A fitted model's guesses for materials that may not exist.

Task: estimate the ML-r2SCAN+rVV10 result for Sr6Ca4Si25N40 (P1).
Answer: hole mass 3.4 m_0

Q: What does ML-DFT (r2SCAN) give for LaAuOS (P-1)?
A: The hole mass is 0.90 m_0.

Q: What does ML-DFT (r2SCAN) give for La3Si2O7Cl3 (P21)?
A: The hole mass is 5.8 m_0.

Q: What does ML-DFT (r2SCAN) give for CaGa7AsSe21 (Cm)?
A: The hole mass is 1.94 m_0.

Q: What does ML-r2SCAN+rVV10 give for Rb3NaMo2S8 (P-3m1)?
A: The hole mass is 1.69 m_0.

Task: estimate the ML-r2SCAN+rVV10 result for CsLiBe2I4Br2 (P1).
Answer: hole mass 2.70 m_0

Q: What does ML-DFT (r2SCAN) give for SrCa2O3 (P-3m1)?
A: The hole mass is 1.62 m_0.

Task: estimate the ML-r2SCAN+rVV10 result for RbCuTeS3 (P213).
Answer: hole mass 7.1 m_0

Task: estimate the ML-r2SCAN+rVV10 result for C16H13N3O4Pb2 (P-1).
Answer: hole mass 6.2 m_0

Task: estimate the ML-r2SCAN+rVV10 result for TlHgAuS2 (P2/c).
Answer: hole mass 0.67 m_0

Q: What does ML-r2SCAN+rVV10 give for CsKSiTeSe2 (C2/m)?
A: The hole mass is 1.50 m_0.

Q: What does ML-DFT (r2SCAN) give for WNiSn (F-43m)?
A: The hole mass is 1.00 m_0.

Task: estimate the ML-DFT (r2SCAN) result for K3Er6Cu3Te4Se8 (R3m).
Answer: hole mass 0.52 m_0

Q: What does ML-DFT (r2SCAN) give for Sr6LuSc(BO3)6 (R-3)?
A: The hole mass is 12.9 m_0.

Q: What does ML-DFT (r2SCAN) give for SrHgSiS4 (Pnn2)?
A: The hole mass is 1.34 m_0.

Q: What does ML-r2SCAN+rVV10 give for CsTeS3 (P21/c)?
A: The hole mass is 0.71 m_0.

Task: estimate the ML-r2SCAN+rVV10 result for CsYCdTe3 (P-42m).
Answer: hole mass 0.63 m_0

Q: What does ML-r2SCAN+rVV10 give for Cs2YMgIBr10 (P-31c)?
A: The hole mass is 10.2 m_0.

Q: What does ML-r2SCAN+rVV10 give for KBa2PaZn4S9 (I4mm)?
A: The hole mass is 1.20 m_0.

Task: estimate the ML-DFT (r2SCAN) result for Y11Sb3PbO25 (P1).
Answer: hole mass 7.8 m_0

Task: estimate the ML-DFT (r2SCAN) result for TlInAl4S8 (C2).
Answer: hole mass 2.66 m_0

Q: What does ML-r2SCAN+rVV10 give for CAsONCl2 (P21/c)?
A: The hole mass is 3.8 m_0.

Task: estimate the ML-DFT (r2SCAN) result for Cu2FeScS4 (I-42m).
Answer: hole mass 2.23 m_0

Task: estimate the ML-DFT (r2SCAN) result for Ba2CuInS4 (C2/m).
Answer: hole mass 1.51 m_0